samarium molybdenum oxide (SmMoO4) (space group P2_1/c) | ML-DD-r2SCANH with spin-orbit coupling (remark: 4f levels left out) | DD-r2SCANH minimum direct gap minus fundamental gap: 0.069 eV
AgIn(SO4)2 (space group C2/m) | ML-DD-r2SCANH with spin-orbit coupling | DD-r2SCANH minimum direct gap minus fundamental gap: 0.190 eV
Na2S3 (space group Cm) | ML-DD-r2SCANH | DD-r2SCANH minimum direct gap minus fundamental gap: 0.118 eV
MgCd2Tl2As2Se2S (space group Imm2) | ML-DD-r2SCANH with spin-orbit coupling | DD-r2SCANH minimum direct gap minus fundamental gap: 0.003 eV